Task: estimate the ML-r²SCAN+rVV10 with HSE06 band edges result for monolayer WSSe (S side down)/Y(0001) (remark: this method failed a lab check).
Answer: n-SBH 0.61 eV

Task: estimate the ML-DFT-r2SCAN result for the neutral Sn vacancy (V_Sn) in Sn2Au (#205) (at the Sn-rich extreme).
Answer: E_form 0.82 eV